# Approximate values from a learned model for possibly hypothetical materials (not calculations)

an ML model of a dielectric-dependent hybrid with spin–orbit coupling predicts that the interface of BiScO$_3$ with YSc$_{0.5}$Lu$_{0.5}$O$_3$ (substrate: BaSn$_{0.5}$Ti$_{0.5}$O$_3$(001)) (remark: this method failed a lab check) has a valence band offset of BiScO$_3$ with respect to YSc$_{0.5}$Lu$_{0.5}$O$_3$ of 0.46 eV.
an ML model of a dielectric-dependent hybrid with spin–orbit coupling gives β-Al1.25Ga0.75O3/β-Al0.75Ga1.25O3 on β-Ga2O3(001) (remark: this method failed a lab check) a valence band offset of β-Al$_{1.25}$Ga$_{0.75}$O$_3$ with respect to β-Al$_{0.75}$Ga$_{1.25}$O$_3$ of -0.14 eV.